GaAs0.8125Sb0.1875/In0.125Ga0.875As on In0.41Al0.59As(110) was studied in ML-HSE06 with spin–orbit coupling (remark: this method failed a lab check), where its VBO (first layer relative to the second layer) equals 0.17 eV.
Within ML-HSE06 with spin–orbit coupling, the In0.375Al0.0625Ga0.5625P/Al0.9375Ga0.0625As0.625P0.375 heterojunction, (001) orientation, at the in-plane lattice constant of AlAs (remark: this method failed a lab check) is found to have a VBO (first layer relative to the second layer) of 0.17 eV.
Within ML-HSE06 with spin–orbit coupling, the Ge/Si0.1875Ge0.6875Sn0.125 heterojunction, (110) orientation, at the in-plane lattice constant of MgS (remark: this method failed a lab check) is found to have a VBO (first layer relative to the second layer) of -0.03 eV.
Al0.4375Ga0.5625As/Zn0.375Mg0.625S0.5Se0.3125Te0.1875 on Ge(001) was studied in ML-HSE06 with spin–orbit coupling (remark: this method failed a lab check), where its VBO (first layer relative to the second layer) equals 0.95 eV.
the In0.6875Ga0.3125As/In0.25Al0.75As0.5Sb0.5 heterojunction, (001) orientation, at the in-plane lattice constant of InP was studied in ML-HSE06 with spin–orbit coupling (remark: this method failed a lab check), where its VBO (first layer relative to the second layer) equals -0.13 eV.
the In0.75Ga0.25As0.1875P0.8125/Ge heterojunction, (001) orientation, at the in-plane lattice constant of In0.5Ga0.5P was studied in ML-HSE06 with spin–orbit coupling (remark: this method failed a lab check), where its VBO (first layer relative to the second layer) equals -0.75 eV.
the In0.3125Ga0.6875P0.25Sb0.75/In0.625Ga0.375As heterojunction, (001) orientation, at the in-plane lattice constant of In0.75Al0.25As was studied in ML-HSE06 with spin–orbit coupling (remark: this method failed a lab check), where its VBO (first layer relative to the second layer) equals 0.53 eV.
InAs0.9375Sb0.0625/In0.75Ga0.25As0.5P0.5 on GaSb(110) was studied in ML-HSE06 with spin–orbit coupling (remark: this method failed a lab check), where its VBO (first layer relative to the second layer) equals 0.11 eV.